Estimated by a model fitted to DFT

Crystal	Space group	Case	Method	Remark	Result
rutile (titanium dioxide)	-	Cr interstitial defect neighboring a substitutional As impurity at the O site (Cr_i–As_O)	estimated HSE06	shallow levels aren't counted	transition level below conduction band (0/-1) 0.3 eV
monoclinic zirconia	P2_1/c, no. 14	substitutional P impurity at the Zr site neighboring a substitutional C impurity at the O site (P_Zr–C_O)	ML-HSE06	-	binding energy (positive if they attract) (C_O(-2) + P_Zr(-1) → C_O–P_Zr(-3)) 0.73 eV